Calculated results with some random noise added

Q: What does approximate HSE06 give for a defect pair of Be on the Ga site and Zn on the Ga site in wurtzite gallium(III) nitride?
A: The (2−/−) thermodynamic transition level above the valence band edge is 1.09 eV.

Task: estimate the approximate HSE06 result for a defect pair of C on the Al site and Y on the Al site in alpha-aluminum oxide in R-3c, no. 167 (remark: C_Al–Y_Al(-3) can rearrange into a lower defect; C_Al–Y_Al(-3) is lower with its parts further apart; C_Al–Y_Al(-3) has rearranged away from the named sites; C_Al–Y_Al(-4) has rearranged away from the named sites; the host may rearrange around C_Al–Y_Al(-4)).
Answer: (4−/3−) thermodynamic transition level above the valence band edge 6.54 eV